Output of a DFT surrogate for materials that may not exist (not simulated directly).

ML-r2SCAN+rVV10 run on NaTi₂O₄(OH) (2L) (remark: this method failed a lab check) finished: separation energy per unit area = 0.502 J m⁻²
ML-r2SCAN+rVV10 run on Cu₃S₂O₆Cl₂ (2L) (remark: this method failed a lab check) finished: separation energy per unit area = 0.252 J m⁻²
ML-r2SCAN+rVV10 run on two-layer manganese (remark: this method failed a lab check) finished: separation energy per unit area = 0.390 J m⁻²
ML-r2SCAN+rVV10 run on InGeSe (2L) (remark: this method failed a lab check) finished: separation energy per unit area = 0.252 J m⁻²